Estimates, from a fitted model

For each compound: ML-estimated formation enthalpy [eV/atom]; ML-estimated bulk modulus [gigapascals]
magnesium azide (MgN6): 0.21 32.8
Si17Rh10 (P-4c2): -0.60 181
Pt2N6: 0.63 80
Mn2.26Zn0.74O4: -2.0 174
carbon subsulfide (C3S2): 0.35 7.4
Ca6TiO8: -3.3 114
AlNiRu2: -0.29 226
TeF3 (P63/mmc): -2.0 18.5
Gd0.99Fe0.01CoO2.985: -2.6 180
Y4N2O3: -3.0 141
Gd2Bi2Cl2O5: -2.5 76
Fe(AsS2)2: -0.31 31.1
YIn2: -0.56 63
Lu2Te3: -1.5 39.4
CsZn7Pb8Br31: -1.1 15.6
BaZr3O7: -3.7 148
AsH (Cmcm): 0.16 12.1
GaCu: -0.13 106
Cu2NiSnTe4: -0.20 51
Sr3Pb5: -0.54 32.4
HoBrO: -3.3 46.6
Cs3Pb2Au3Cl20: -1.0 13.4
STa: -0.9 191
Ag2GeSnSe4: -0.28 38.3
Sr2CrO5: -2.7 58
Na2SiBr2O8: -1.1 37.1
Ta6Mo: -0.06 201
CoBa: 0.10 20.3
LiK2IO: -1.6 24.1
BaMnSeO6: -1.9 91
CoB6: -0.12 224
Rb4BiSbCl12: -1.6 14.0